{"compound": "Ta5V7 intermetallic", "space_group": "Cmmm, no. 65", "method": "ML-r2SCAN", "Young's modulus [GPa]": 145}
{"compound": "Sc2AgAu2", "space_group": "P4/mbm", "method": "ML-r2SCAN", "Young's modulus [GPa]": 86}
{"compound": "Ag2HfTaRhIrGeSi", "space_group": "R3m, no. 160", "method": "ML-r2SCAN", "Young's modulus [GPa]": 123}
{"compound": "SrHfZrTaN4", "space_group": "P4/mmm", "method": "ML-r2SCAN", "Young's modulus [GPa]": 314}
{"compound": "NaSbSeS", "space_group": "P1", "method": "ML-r²SCAN+rVV10", "Young's modulus [GPa]": 28}
{"compound": "CoIr intermetallic", "space_group": "I4_1/amd, no. 141", "method": "ML-r2SCAN", "Young's modulus [GPa]": 345}
{"compound": "K2HfTe3O12", "space_group": "R-3m, no. 166", "method": "ML-r2SCAN", "Young's modulus [GPa]": 185}
{"compound": "ScNbSi3As", "space_group": "P-1", "method": "ML-r2SCAN", "Young's modulus [GPa]": 205}